The following values are all machine-learning estimates of the named functional's results, rather than calculations or measurements. Some random noise has been added.

System: an interstitial O atom placed at the amorphous TiO2-on-Si(001) interface (remark: an idealized interface; a learned potential made the glass); functional: surrogate r2SCAN; interfacial segregation energy: -0.89 eV.
For the best-site segregation energy for the amorphous Al0.6Ti0.4O1.7/Si(001) interface with S on a host lattice site (remark: an idealized interface; a learned potential made the glass), the surrogate r2SCAN value is -1.7 eV.
For the bulk-to-interface transfer energy (dopant energy at the best interface site minus that in the semiconductor) of a single F interstitial at the junction of RhSn and Si(111) (remark: an idealized interface), surrogate r2SCAN yields -1.4 eV.
In this work, the energy of segregation (dopant at the optimal interface site minus dopant in the semiconductor) for an interstitial H atom at the interface that Si(001) forms with ZrOs (remark: an idealized interface) at the surrogate r2SCAN level is -0.88 eV.
The interfacial segregation energy (energy at the preferred interface site, taking the semiconductor interior as zero) obtained with surrogate r2SCAN for an interface between Ir and SiGe(110) containing an interstitial vanadium atom (remark: an idealized interface) is -1.9 eV.
In surrogate r2SCAN, the bulk-to-interface segregation energy associated with O at an interstitial site at the interface that Ge(001) forms with amorphous Tm0.9Zn0.1O1.45 (remark: an idealized interface; a learned potential made the glass) is -0.9 eV.
Within the surrogate r2SCAN approximation, the segregation energy (best interface site versus semiconductor bulk, negative values favour pile-up) for an interface between GdSi2 (ThSi2 type) and Si(110) containing an interstitial Ta atom (remark: an idealized interface) takes the value about -3.0 eV.
Applied to S occupying one Si site at an interface site in the Er/Si(001) stack (remark: an idealized interface), surrogate r2SCAN gives the minimum segregation energy (interface minus semiconductor interior, at the most favourable site) as about -3.44 eV.
Entry for one Zr atom in an interstitial position at the boundary between Si(110) and a film of PdGa (relaxed from COD 8103055) (remark: an idealized interface): surrogate r2SCAN minimum segregation energy (interface minus semiconductor interior, at the most favourable site) = -2.3 eV.
As for Ru at an interstitial site at the Ni2Ge (Co2Si type)/Si(110) interface (remark: an idealized interface), the segregation energy (energy change on moving the dopant from inside the semiconductor to its most stable interface site) with surrogate r2SCAN comes out at about -2.2 eV.
We consider Be occupying one Si site at the boundary between Si(001) and a film of La5Si3 (relaxed from COD 1531377) (remark: an idealized interface), for which the surrogate r2SCAN segregation energy per dopant atom is -1.32 eV.
The predicted minimum segregation energy (interface minus semiconductor interior, at the most favourable site) for amorphous Ta0.6Si0.4O2.3 on Si(001) with Zn at an interstitial site at the interface (remark: an idealized interface; a learned potential made the glass), using surrogate r2SCAN, is about -1.04 eV.
With surrogate r2SCAN, the energy of segregation (dopant at the optimal interface site minus dopant in the semiconductor) for the Zn_i defect at the interface that Si(001) forms with amorphous Zn0.7Zr0.3O1.3 (remark: an idealized interface; a learned potential made the glass) is about -1.1 eV.
When interstitial Zr at the interface of Si(001) with an overlayer of AuSn (remark: an idealized interface) is treated with surrogate r2SCAN, the segregation energy (dopant energy at the best interface site minus that inside the semiconductor) is about -2.3 eV.
The predicted interfacial dopant segregation energy for one Cl atom in an interstitial position at the interface between Hf3Si2 and Si(111) (remark: an idealized interface), using surrogate r2SCAN, is -2.2 eV.
